compound; method; remark; work per unit area to separate the interface into two free surfaces [J/m²]
Fm-3m Au (100) deposited on P6_3/m Ti3Se4 (10-10); ML-r²SCAN+rVV10; this method failed a lab check; 1.63